Estimated by a model fitted to DFT

Within ML-HSE06, substitutional N on the C sublattice next to an extra, interstitial Fe atom in C (space group Fd-3m) is found to have a binding energy at E_F = the valence band's top of -1 eV.
Within ML-HSE06, a Co atom at an interstitial site beside Ag on the Ge site in zinc-blende SiGe (space group F-43m) (an ordered alloy) is found to have a binding energy associated with Ag_Ge(-2) + Co_i(+1) → Ag_Ge–Co_i(-1) of 1.09 eV.
A nearest-neighbor pair of Zn substituting for Ga and a Sb atom occupying a Zn site in InGaZnO4 (space group P2/m) (an ordered alloy) was studied in surrogate HSE06, where its Fermi-level-dependent binding energy at mid-gap equals 1.11 eV.
A nearest-neighbor pair of silicon replacing an oxygen atom and a lutetium atom occupying a hafnium site in monoclinic HfO2 (space group P21/c) was studied in ML-predicted HSE06, where its equilibrium binding energy at mid-gap equals 1.01 eV.
Co_int(+3) in CdTe (zinc-blende) was studied in ML-HSE06, where its hopping barrier for long-range diffusion equals 0.75 eV.
The Na_i-Si_i complex in silicon was studied in ML-HSE06, where its Fermi-level-dependent binding energy at the conduction band's bottom equals 1.23 eV.
Within ML-estimated HSE06, Ni in place of one Ge atom paired with Sb at a Ge site in rutile GeO2 (space group P42/mnm) (remark: shallow levels aren't counted) is found to have a ε(+1/0) referenced to the valence band edge of 0.93 eV.
Within surrogate HSE06, Mg on the Zr sublattice as a nearest neighbour of substitutional F on the O site in HfZrO4 (space group Pc) (an ordered alloy) is found to have a fixed-charge binding energy for F_O(-1) + Mg_Zr(-2) → F_O–Mg_Zr(-3) of 0.3 eV.
A nearest-neighbor pair of a Zr_Al substitution and W replacing an Al atom in zinc-blende AlAs was studied in estimated HSE06 (remark: shallow levels aren't counted), where its position of the +2/+1 level above the VBM equals 1.11 eV.
The first-neighbour pair formed by one Lu atom in place of a host Si atom and Te on the O sublattice in α-quartz SiO2 was studied in ML-predicted HSE06, where its binding energy (positive if they attract) (Lu_Si(+1) + Te_O(+2) + h⁺ → Lu_Si–Te_O(+4)) equals 4.73 eV.
The nearest-neighbour configuration of Si on the S sublattice and an extra H atom between lattice sites in bulk 2H-MoS2 was studied in estimated HSE06, where its binding energy associated with Si_S(-1) + H_i(0) → Si_S–H_i(-1) equals 1.95 eV.
A nearest-neighbor pair of Ti substituting for Si and substitutional In on the Si sublattice in beta-Si3N4 (space group P63/m) was studied in estimated HSE06 (remark: shallow levels aren't counted), where its transition level above valence band (0/-1) equals 0.52 eV.
Within ML-predicted HSE06, Mg on In's site next to interstitial Mn in bixbyite In2O3 is found to have a charge-conserving binding energy for Mg_In(0) + Mn_i(+3) → Mg_In–Mn_i(+3) of 2.04 eV.
The interstitial H atom with charge -1 in TiO2 (space group I41/amd) (anatase) was studied in ML-predicted r2SCAN, where its energy barrier for diffusion (excluding formation) equals 0.67 eV.
The Ni_Zn substitutional defect and Ta occupying one Zn site on neighbouring sites in zinc-blende ZnSe (space group F-43m) was studied in estimated HSE06 (remark: shallow levels aren't counted), where its E(0/-1) − E_VBM equals 2.06 eV.
Within ML-predicted HSE06, an Ag_B substitution next to a Li_i interstitial in zinc-blende BAs is found to have a binding energy (positive if they attract) (Ag_B(-2) + Li_i(+1) → Ag_B–Li_i(-1)) of 1.52 eV.
Within ML-HSE06, the Ga_Al-Ta_Al complex in alpha-Al2O3 (space group R-3c) (remark: shallow levels aren't counted) is found to have a thermodynamic +1/0 level above the valence band of 5.77 eV.
Within ML-predicted HSE06, a single Ni interstitial with Mo on the Zn sublattice as its nearest neighbour in wurtzite ZnO is found to have a binding energy (positive if they attract) (Mo_Zn(+2) + Ni_i(+2) → Mo_Zn–Ni_i(+4)) of -1.78 eV.
Within surrogate HSE06, Lu substituting for Zr in the first coordination shell of a single Cl atom replacing O in baddeleyite (ZrO2) (remark: shallow levels aren't counted) is found to have an energy of the 0/-1 transition above the valence band top of 4.94 eV.
Within surrogate HSE06, Ru migration by the interstitial mechanism in Ge (space group Fd-3m) (diamond-cubic, charge 0) is found to have a migration energy of 0.71 eV.
Within ML-HSE06, a vacancy of B next to interstitial N in hexagonal BN (remark: shallow levels aren't counted) is found to have a +2/+1 thermodynamic level below the CBM of 4.48 eV.
Diffusing Mo interstitials in the 0 charge state in hafnon, HfSiO4 was studied in ML-r2SCAN, where its migration barrier equals 0.86 eV.
Within estimated HSE06, a nearest-neighbor pair of Ta on the Ga site and Li substituting for Ga in zinc-blende GaP is found to have a binding energy for all-neutral constituents of 3.01 eV.
Within surrogate HSE06, N at a site normally held by O and the P_Sc substitutional defect side by side in bixbyite Sc2O3 (remark: shallow levels aren't counted) is found to have a transition level for -1/-3 relative to the VBM of 5.21 eV.